Machine-learning estimates, not calculations

[ML-hybrid DFT (HSE06)] monoclinic HfO2 (P2_1/c, monoclinic), Ta-K pair (Ta_Hf–K_i): complex binding energy for Fermi level at the host's own trapped hole's level (energy cost of separating the pair) = -0.09 eV